Surrogate-model predictions

Formula & Symmetry & Case & Method & Remark & Result \\
\hline
ferroelectric orthorhombic HfO2 & - & C at a site normally held by O paired with interstitial Na at nearest-neighbour distance & ML-predicted HSE06 & shallow levels aren't counted & thermodynamic charge transition level (+1/-1) from the valence band 2.92 eV \\
rutile SnO2 & - & nearest-neighbour pair of a single Mg atom replacing Sn and the Ag_Sn substitutional defect & ML-estimated HSE06 & - & complex binding energy with E_F at the conduction band's bottom -1.96 eV \\
4H-SiC & - & B on C's site next to interstitial N & surrogate HSE06 & shallow levels aren't counted & E(+3/+2) − E_VBM 0.16 eV \\
C & Fd-3m & Co on C's site next to interstitial vanadium (V, which isn't a vacancy) & ML-estimated DFT-HSE06 & - & binding energy of the complex (p-type limit, E$_{F}$ = E$_{v}$, positive means attraction) 0.4 eV \\
wurtzite GaN & - & Sc on Ga's site next to interstitial Cr & estimated HSE06 & - & reaction energy gain for Sc_Ga(0) + Cr_i(+1) → Sc_Ga–Cr_i(+1) 0.37 eV \\
wurtzite BeO & - & N_O-V_O pair [+3] & ML-predicted r2SCAN & - & rate-limiting migration barrier 2.43 eV \\
zinc-blende ZnTe & - & complex of Fe replacing a Zn atom and a S_Te substitution & estimated HSE06 & - & binding energy for E_F pinned at the valence band's top 0.13 eV \\
silicon & - & Bi on Si's site next to interstitial Mn & ML-HSE06 & shallow levels aren't counted & transition level for +1/0 relative to the VBM 0.83 eV \\
Hf0.5Zr0.5O2 in hafnia's polar orthorhombic form, with Hf and Zr in alternate (001) planes & - & Li on Hf's site next to interstitial Mn & surrogate HSE06 & - & charge-conserving binding energy for Li_Hf(-3) + Mn_i(+1) → Li_Hf–Mn_i(-2) 1.61 eV \\
germanium & - & Bi_Ge-O_i pair & ML-estimated HSE06 & - & binding energy (positive if they attract) (between neutral defects) 0.01 eV \\
hexagonal GeO2 & - & S on O's site next to S on O's site & ML-HSE06 & shallow levels aren't counted & position of the +1/0 level above the VBM 2.26 eV \\
zinc-blende GaAs & - & complex of a single Al atom replacing Ga and a single Si atom replacing As at nearest-neighbour separation & ML-estimated HSE06 & - & stabilization energy of the pair in Al_Ga(0) + Si_As(-1) + h⁺ → Al_Ga–Si_As(0) -0.09 eV \\
bixbyite In2O3 & Ia-3 & S on O's site next to interstitial Cu & estimated HSE06 & shallow levels aren't counted & ε(+6/+4) above the valence band maximum 0.19 eV \\
MgO & Fm-3m & first-neighbour pair formed by the Zn_Mg substitutional defect and Ga occupying one Mg site & surrogate HSE06 & - & energy released by the reaction Ga_Mg(+1) + Zn_Mg(+1) → Ga_Mg–Zn_Mg(+2) -0.3 eV \\
wurtzite AlN & - & nearest-neighbor pair of a Sr_Al substitution and a Cd_Al substitution & surrogate HSE06 & - & binding energy (positive if they attract) (Cd_Al(-1) + Sr_Al(-1) → Cd_Al–Sr_Al(-2)) -0.51 eV \\
bixbyite Y2O3 & - & 1NN complex of the Cd-on-Y substitution with one O atom in an interstitial position & estimated HSE06 & - & binding energy (positive if they attract) (Cd_Y(+1) + O_i(+1) → Cd_Y–O_i(+2)) 0.7 eV \\
zinc-blende InP & - & F-on-P substitution and the V_In defect side by side & ML-predicted HSE06 & shallow levels aren't counted & +1/0 charge-state transition energy above the VBM 0.23 eV \\
wurtzite ZnO & - & Sn on the Zn site beside a La atom occupying a Zn site & ML-predicted HSE06 & - & binding energy (positive if they attract) (La_Zn(+1) + Sn_Zn(+1) + e⁻ → La_Zn–Sn_Zn(+1)) 0 eV \\
YF3 & - & Co(i) with charge +3, orthorhombic & estimated r2SCAN & - & migration energy 1.91 eV \\
InGaZnO4 & P2/m & Ta_Zn substitutional defect immediately neighbouring a vacancy left by a missing O atom, an ordered alloy & estimated HSE06 & - & binding energy (positive if they attract) (Ta_Zn(+3) + v_O(0) → Ta_Zn–v_O(+3)) 0.12 eV \\
HfSiO4 & - & Y_int with charge +3, zircon-type & surrogate r2SCAN & - & migration barrier 0.71 eV \\
BN & F-43m & Mn occupying one B site adjacent to the Mg-on-B substitution & estimated HSE06 & - & equilibrium binding energy at mid-gap 0.43 eV \\
La2O3 & P-3m1 & Nb migration by the vacancy mechanism, hexagonal, on La's site, paired with a vacancy of La, charge -2 & ML-predicted r2SCAN & - & long-range migration barrier 2.37 eV \\
β-Si3N4 & - & Hf on Si's site next to Zr on Si's site & surrogate HSE06 & - & binding energy (positive if they attract) (Fermi level at mid-gap) 0.03 eV \\
TiO2 & P42/mnm & P_i in charge state +1, rutile & estimated HSE06 & - & hopping barrier for long-range diffusion 0.96 eV \\
alpha-Al2O3 & - & interstitial Mn atom with Fe substituting for Al as its nearest neighbour & ML-estimated HSE06 & - & pair binding energy at total charge -3 0.66 eV \\
Al & Fm-3m & bromine hopping via vacancies, fcc, on Al's site, paired with a vacancy of Al & ML-predicted r2SCAN & - & migration barrier 0.97 eV \\
alpha-quartz SiO2 & P3221 & Ag on Si's site next to Be on Si's site & surrogate HSE06 & - & binding energy at E_F = the valence band's top 1.99 eV \\
monoclinic ZrO2 & - & first-neighbour pair formed by an interstitial Fe atom and N substituting for O & ML-estimated HSE06 & - & binding energy, neutral complex from neutral partners 2.72 eV \\
β-Ga2O3 & - & Li on Ga's site next to Na on Ga's site & ML-predicted HSE06 & shallow levels aren't counted & transition level above valence band (+1/0) 0.88 eV \\
In0.5Ga0.5As, with In and Ga in alternate (001) planes (the real alloy is mostly random) & - & mobile interstitial Pt, q = +2 & ML-predicted r2SCAN & - & migration barrier 0.75 eV \\